Rough figures, taken from calculations and perturbed at random

Formula, Symmetry, System, Functional, Remark, Result
4H-SiC, -, fluorine on the carbon site neighboring vanadium on the silicon site, approximate DFT-HSE06, -, binding energy (positive if they attract) (between neutral defects) 2.78 eV
h-BN, P63/mmc, boron–magnesium defect pair (BN–MgB), approximate DFT-HSE06, -, binding energy (positive if they attract) (B_N(0) + Mg_B(-1) → B_N–Mg_B(-1)) 2.75 eV
zinc-blende GaAs, -, nitrogen–silicon defect pair (NAs–SiAs), approximate DFT-HSE06, -, binding energy (positive if they attract) (between neutral defects) 0.16 eV
zinc-blende ZnSe, F-43m, Cl on Se's site next to interstitial H, approximate DFT-HSE06, Cl_Se–H_i(+2) is lower with its parts further apart, binding energy (positive if they attract) (Cl_Se(+1) + H_i(+1) → Cl_Se–H_i(+2)) -0.7 eV
hexagonal La2O3, -, fluorine–vacancy defect pair (FO–VO), approximate DFT-HSE06, -, binding energy (positive if they attract) (F_O(+1) + v_O(+2) → F_O–v_O(+3)) -0.65 eV
Si-I, -, vacancy–fluorine defect pair (Va_Si–F_i), approximate DFT-HSE06, -, binding energy (positive if they attract) (v_Si(-1) + F_i(+1) → v_Si–F_i(0)) 2.58 eV
beta-Si3N4, -, oxygen–oxygen defect pair (ON–ON), approximate DFT-HSE06, the host may rearrange around O_N(0), binding energy (positive if they attract) (between neutral defects) 1.28 eV
bixbyite Y2O3, -, hafnium–vacancy defect pair (HfY–VO), approximate DFT-HSE06, -, binding energy (positive if they attract) (Hf_Y(+1) + v_O(+2) → Hf_Y–v_O(+3)) -0.45 eV